Formula & Method & Remark & Density [g/cm³] \\
\hline
non-crystalline In0.46Ge0.45Ga0.09O1.72 & ML-r²SCAN+rVV10 & a learned potential made the glass & 5.6 \\
non-crystalline gallium lithium oxynitride (Ga0.51Li0.49O0.685N0.216) & ML-r²SCAN+rVV10 & a learned potential made the glass & 4.1 \\
amorphous Fe60Ge40 oxynitride with 30% N & ML-r²SCAN+rVV10 & a learned potential made the glass & 4.9 \\
amorphous Sn43Y24Si21Ge12 oxide & ML-r²SCAN+rVV10 & a learned potential made the glass & 5.2 \\
non-crystalline Sb0.63In0.21As0.16 & ML-r²SCAN+rVV10 & a learned potential made the glass & 6.2 \\
non-crystalline Se0.62P0.18La0.14In0.06 & ML-r²SCAN+rVV10 & a learned potential made the glass & 4.8 \\
silicon potassium oxide glass (K/(Si+K) = 0.34) & ML-r²SCAN+rVV10 & a learned potential made the glass & 2.3 \\
amorphous Zn47Ga23Si20Sn10 oxide & ML-r²SCAN+rVV10 & a learned potential made the glass & 4.9 \\